Properties predicted by machine learning for possibly hypothetical materials (not simulated directly).

With ML-r2SCAN, we obtain for the AuCoHLa(1 1 2) surface [P4/nmm, #129] a surface energy of 0.92 J/m2.
Calculations on BaMo6O21Sr2 [C2/c, #15] with ML-HSE06 yield a static dielectric constant κ of 9.2.
Calculations on IrNbNi2 [Pmmn, #59] with ML-r2SCAN yield an estimated VBM–CBM gap of 0.00 eV.
With ML-r2SCAN+rVV10, we obtain for F-43m BN(110) on Fm-3m CsF(110) (remark: this method failed a lab check) a work of separation (WoS) of 0.67 J/m2.
Calculations on C3Pt3Ta4Zr2 [C2/c, #15] with ML-r2SCAN yield an ωp of 3.08 eV.
Calculations on MnTi6Y2 [P6/mmm, #191] with ML-r2SCAN yield a bulk elastic modulus of 77 GPa.
Calculations on NdO8RbSe2 [P-1, #2] with ML-r2SCAN yield a conduction-band effective mass of 0.63 m₀.
With ML-r2SCAN, we obtain for Ca2In2NiPt12 [Pm, #6] a bulk elastic modulus of 178 GPa.